Estimated by a model fitted to DFT

According to estimated HSE06, Ag at a site normally held by Hf and the Mg_Hf substitutional defect side by side in Hf0.5Zr0.5O2 in hafnia's polar orthorhombic form, with Hf and Zr in alternate (001) planes has a binding energy (positive if they attract) (Ag_Hf(0) + Mg_Hf(0) → Ag_Hf–Mg_Hf(0)) of 1.33 eV.
According to estimated HSE06, a complex of Mo on the In site and interstitial vanadium in CuAu-type In0.5Ga0.5As (ordered alloy) has a complex binding energy for EF at the VBM (energy released on pairing) of -0.21 eV.
At the surrogate HSE06 level, Ag on the Ge site next to substitutional Sb on the Ge sublattice in rutile GeO2 (P42/mnm) shows a defect-pair binding energy for Ag_Ge(-1) + Sb_Ge(+1) → Ag_Ge–Sb_Ge(0) of 0.59 eV.
At the ML-estimated HSE06 level, the Cl_O-O_i pair in bixbyite In2O3 (Ia-3) shows a binding energy (positive if they attract) (Cl_O(+1) + O_i(+1) → Cl_O–O_i(+2)) of -0.56 eV.
According to surrogate HSE06, Ag on Zn's site next to Sc on Zn's site in wurtzite ZnO has a binding energy, neutral complex from neutral partners of 1.97 eV.
At the ML-estimated HSE06 level, the nearest-neighbour configuration of the Ga vacancy and F on the P sublattice in zinc-blende GaP shows a binding energy in the neutral charge state of 3.7 eV.
At the surrogate HSE06 level, C at a site normally held by Te paired with the Sn_Cd substitutional defect at nearest-neighbour distance in zinc-blende CdTe (F-43m) shows a binding energy when E_F lies at the conduction band's bottom of 0.6 eV.
At the ML-estimated HSE06 level, the La_Al-Nb_Al complex in corundum (Al2O3) shows a binding energy, neutral complex from neutral partners of 0.35 eV.
At the surrogate HSE06 level, the Hf-on-Si substitution adjacent to the Na interstitial in β-Si3N4 shows a binding energy (positive if they attract) (Hf_Si(-2) + Na_i(-1) → Hf_Si–Na_i(-3)) of 0.31 eV.
At the ML-estimated HSE06 level, Hf substituting for Ga next to the K_Ga substitutional defect in wurtzite GaN shows an energy lowering upon pairing, Hf_Ga(+1) + K_Ga(0) → Hf_Ga–K_Ga(+1) of 0.37 eV.
According to ML-estimated HSE06, a nearest-neighbor pair of W in place of one Hf atom and a Sc atom occupying a Hf site in polar orthorhombic HfO2 has a binding energy (positive if they attract) (between neutral defects) of 3 eV.
At the ML-predicted HSE06 level, substitutional Se on the N site and O at a site normally held by N on neighbouring sites in BN (F-43m) shows a E_B (neutral) of 2.11 eV.
According to ML-estimated HSE06, Be at a site normally held by Zn and Cr at an interstitial site side by side in InGaZnO4 (P2/m) (an ordered alloy) has a binding energy of the complex formed via Be_Zn(0) + Cr_i(+1) → Be_Zn–Cr_i(+1) of 0.5 eV.
According to ML-HSE06, a complex of a B_Al substitution and Fe in place of one Al atom in wurtzite AlN has a binding energy for E_F pinned at mid-gap of 0.15 eV.
At the ML-HSE06 level, the Cl_i-Li_i complex in zinc-blende InP shows a pair binding energy for a Fermi level at mid-gap of 0.25 eV.
At the ML-estimated HSE06 level, substitutional Ge on the Zn sublattice paired with N in place of one Te atom in zinc-blende ZnTe shows an energy lowering upon pairing, Ge_Zn(+2) + N_Te(-1) → Ge_Zn–N_Te(+1) of 0.87 eV.
According to ML-HSE06, the 1NN complex of one Al atom in place of a host W atom with a vacant S site in bulk 2H-WS2 has a binding energy (positive if they attract) (Al_W(-2) + v_S(0) → Al_W–v_S(-2)) of 0.46 eV.
According to ML-HSE06, Te on O's site next to interstitial Cl in cuprite (Cu2O) has an association energy for Te_O(0) + Cl_i(0) → Te_O–Cl_i(0) of 0.45 eV.
According to estimated HSE06, the Y_Si-V_O complex in α-quartz SiO2 has a binding energy (positive if they attract) (Y_Si(-1) + v_O(0) → Y_Si–v_O(-1)) of 0.88 eV.
According to ML-estimated HSE06, Mo on Zr's site next to interstitial H in monoclinic ZrO2 (P21/c) has a neutral binding energy of 1.18 eV.
At the ML-estimated HSE06 level, Fe at an interstitial site and interstitial C on neighbouring sites in Si-I shows a binding energy (positive if they attract) (Fermi level at the conduction band's bottom) of 1.47 eV.
According to ML-predicted HSE06, a complex of P at a S site and interstitial Na in molybdenite (MoS2) (P63/mmc) has a reaction energy gain for P_S(-1) + Na_i(+1) → P_S–Na_i(0) of 0.55 eV.
According to ML-HSE06, the nearest-neighbour pair of substitutional Cl on the C site and F at a site normally held by C in cubic diamond (C) has an equilibrium binding energy at mid-gap of 6.88 eV.
At the ML-predicted HSE06 level, the nearest-neighbour pair of a single Mo atom replacing W and the Te_Se substitutional defect in 2H-WSe2 (P63/mmc) shows a binding energy with pair and constituents neutral of -0.1 eV.
According to ML-HSE06, a complex of Mg on the Si site and interstitial O in zinc-blende SiGe (F-43m) (an ordered alloy) has a complex binding energy, Mg_Si(-1) + O_i(0) → Mg_Si–O_i(-1) of 0.49 eV.
At the ML-predicted HSE06 level, La on Ti's site next to Mg on Ti's site in anatase TiO2 shows a binding energy at E_F = mid-gap of -0.13 eV.
According to estimated HSE06, a complex of Fe replacing a Ga atom and interstitial Ga in zinc-blende GaAs (F-43m) has an equilibrium binding energy at the conduction band's bottom of 0.88 eV.
At the ML-HSE06 level, the first-neighbour pair formed by the V_Zn defect and an extra Cu atom between lattice sites in zinc-blende ZnSe shows a E_B (neutral) of 2.94 eV.
According to estimated HSE06, the Te_As-V_B complex in zinc-blende BAs has a binding energy of the pair in charge state 0 of 1.62 eV.
At the estimated HSE06 level, a nearest-neighbor pair of an O atom at an interstitial site and a S atom occupying a Ge site in diamond-cubic Ge (Fd-3m) shows a E_B (neutral) of 0.62 eV.
At the ML-predicted HSE06 level, fluorine at an oxygen site paired with a sodium interstitial in hexagonal La2O3 shows a binding energy (positive if they attract) (between neutral defects) of 0.53 eV.
According to surrogate HSE06, Y on Ga's site next to interstitial N in β-Ga2O3 has a defect-pair binding energy for Y_Ga(0) + N_i(0) → Y_Ga–N_i(0) of 0.18 eV.